## Au₅InPd₆ (space group Immm)
ML-r²SCAN results
localised surface plasmon Q factor (−ε1/ε2) for 633 nm light: 0.46

## PrRh3Ga2 (space group P6/mmm)
ML-r²SCAN results
transverse speed of sound: 2.82 km/s

## CrNb₁₂O₁₂ (space group Im3̄m)
ML-r²SCAN results
volume magnetization μ0M: 0.021 T

## Ga₂Ge₂Mg₃ (space group P1̄)
ML-r²SCAN results
cohesive energy including spin-orbit coupling: 2.75 eV/atom

## CeSe₂Tl (space group R3̄m)
ML-r2SCAN+rVV10 shifted to the HSE06 gap results
direct-transition absorption coefficient α(589 nm): 0.0 per μm

## CuLaO₄ (space group Cm)
ML-r²SCAN results
energy offset between the first and second valence bands: 0.300 eV

## Cd₃Hg₃Mg₉Se₁₂Te₄Zn (space group Cmc2₁), Teᵢ defect
ML-HSE results
remark: further charges may be stable
transition level ε(+1/0) measured down from the CBM: 1.48 eV

## Ir₂Mg₈Rh (space group Immm)
ML-r²SCAN results
visible transmittance T_vis at a film thickness of 10 nm: 27.9 %

## As₃P (space group Pmmn)
ML-r²SCAN results
D_calc: 4.61 g/cm3

## Ce₈Cr₃N₁₂Sc (space group C2/m)
ML-r²SCAN results
lowest energy among non-FM spin configurations, referenced to FM: -50 meV per magnetic atom

## Mo3NiIr4 (space group I4/mmm)
ML-r²SCAN results
DOS at the Fermi level: 0.620 per eV per atom

## Mo₁₃Si₉Sr (space group P6̄m2)
ML-r²SCAN results
ε2 at 0.75 eV excluding the intraband (Drude) term: 58